# Values estimated by a neural network for possibly hypothetical materials (not first-principles results)

1. orthorhombic Eu₂Si in Pnma: ML-r²SCAN modulus of elasticity in shear 20.0 GPa
2. triclinic C₁₄H₁₄Br₄O₅(010) slab in P1̄, from the bulk band edges: ML-HSE06 valence band maximum below the vacuum level 6.06 eV
3. orthorhombic Y₇Ni₂P₂ in Imm2: ML-r²SCAN bulk modulus K 70 GPa
4. Cu₃Au (111) deposited on LiF (001): ML-r2SCAN+rVV10 (remark: this method failed a lab check) work of separation (WoS) 0.37 J/m2
5. interface of Al₀.₃₇₅Ga₀.₆₂₅As₀.₃₁₂₅P₀.₃₇₅Sb₀.₃₁₂₅ with In₀.₀₆₂₅Al₀.₄₃₇₅Ga₀.₅As₀.₈₁₂₅P₀.₁₈₇₅, strained to GaAs (001): ML-HSE06 + SOC (remark: this method failed a lab check) barrier height for electrons going from Al₀.₃₇₅Ga₀.₆₂₅As₀.₃₁₂₅P₀.₃₇₅Sb₀.₃₁₂₅ to In₀.₀₆₂₅Al₀.₄₃₇₅Ga₀.₅As₀.₈₁₂₅P₀.₁₈₇₅ 0.01 eV
6. W (110) deposited on V-terminated VB₂ (0001): ML-r2SCAN+rVV10 (remark: this method failed a lab check) work of separation (WoS) 6.18 J/m2
7. monoclinic Ni₃Cu₂Al₂ in C2/m, nickel vacancy hopping, path: the easiest: ML-r2SCAN on a learned potential's paths diffusion barrier 1.07 eV
8. P4/mmm CoPt(001) on Fm-3m NaH(100): ML-r2SCAN+rVV10 with HSE06 band edges (remark: this method failed a lab check) n-type SBH 1.67 eV
9. rhombohedral Li₁₄TaSn₄ in R32: ML-r2SCAN+rVV10 estimated E_gap 0.00 eV
10. Mo in the Al matrix (T = 700 K): ML-r²SCAN ΔG_seg at grain boundaries -0.34 eV
11. orthorhombic KAs in P2₁2₁2₁, at 300 K: ML-r2SCAN+rVV10 isotopically pure lattice thermal conductivity 0.75 W/m-K
12. triclinic CuZn₃AlS₅ in P1, copper antisite on the zinc site: ML-HSE06 (remark: further charges may be stable) E(0/-) - E_VBM 0.65 eV
13. hexagonal V₂CS in P6₃/mmc: ML-PBEsol estimated E_gap 0.00 eV
14. 1L BiOI/As (0001): ML-r2SCAN+rVV10 with HSE06 band edges (remark: this method failed a lab check) n-type SBH -0.18 eV
15. 1L WSi₂N₄/NbC (100): ML-r2SCAN+rVV10 work of adhesion W_adh for rigid separation 0.43 J/m2
16. Li2VTeO6 in Pnn2, (100) surface: ML-r²SCAN valence band maximum below the vacuum level 5.47 eV